PdTeS2 [No. 13] by ML-r2SCAN -> solar absorptance α_s (opaque) 45.5 %
C14H14MnP4O4 [Iba2] by ML-r²SCAN+rVV10 -> magnon bandwidth 2.5 meV